glassy scandium-carbon-hydrogen (18 at.% Sc, 56 at.% C and 26 at.% H, mass density 2.154 g cm⁻³) was studied in ML-r2SCAN+rVV10 (remark: a learned potential made the glass), where its modulus of elasticity equals 162 GPa.